Calculated results with some random noise added

Compound  System  Functional  (+/0) thermodynamic transition level below the conduction band edge [eV]
alpha-Al2O3  complex formed by a substitutional calcium impurity at the aluminum site and a substitutional germanium impurity at the aluminum site  approximate HSE06 hybrid DFT  7.71